{"compound": "NbVIr2Ge2", "space_group": "Pm, no. 6", "method": "ML-r2SCAN", "estimated VBM–CBM gap [eV]": 0.6}
{"compound": "Tl4ZrS4", "space_group": "P-421c, no. 114", "system": "Tl-on-Zr antisite, in the growth that favours it most", "method": "ML-r2SCAN with HSE06 band edges", "remark": "further charges may be stable", "formation energy ΔEf with the Fermi level at the center of the bandgap [eV]": 0.6}
{"compound": "nickel arsenide/6H-SiC(0001) interface", "method": "ML-r2SCAN", "γ_int [J/m²]": 1.5}
{"compound": "double-layer CdTeO3(H2O)", "method": "ML-r2SCAN+rVV10", "remark": "this method failed a lab check", "work of separation [J/m²]": 0.35}
{"compound": "LiCaMgAlS4(010)", "space_group": "Pc, no. 7", "method": "ML-PBEsol", "γ_surf [J/m²]": 0.5}
{"compound": "cubic SrTl(110)/cubic ScAuSn(110)", "method": "ML-r2SCAN+rVV10 with HSE06 band edges", "remark": "this method failed a lab check", "Schottky barrier Φn [eV]": 0.2}
{"compound": "RbCu2S3", "space_group": "Cmcm", "method": "ML-r2SCAN", "remark": "without LO-TO splitting", "highest phonon wavenumber at q = 0 (without LO–TO splitting) [cm⁻¹]": 442}
{"compound": "TaTe3Pd12S3", "space_group": "R-3, no. 148", "method": "ML-r2SCAN", "estimated VBM–CBM gap [eV]": 0.0}
{"compound": "BaLa11Hg", "space_group": "C2/m", "method": "ML-r2SCAN+rVV10", "bulk modulus [GPa]": 23}
{"compound": "ordered Ga0.5Al0.5Ge2As(01-15)", "space_group": "R3m, no. 160", "method": "ML-r2SCAN+rVV10", "ionisation energy [eV]": 5.0}
{"compound": "CsHf14GeBS2(110)", "space_group": "P1, no. 1", "method": "ML-RPBE", "H adsorption energy (RPBE) [eV]": -0.9}
{"compound": "P63/mcm Sc5Ge3(0001) on Pmmm KAuO2(001), fit 4", "method": "ML-r2SCAN+rVV10 with HSE06 band edges", "remark": "this method failed a lab check", "Schottky barrier Φn [eV]": 0.6}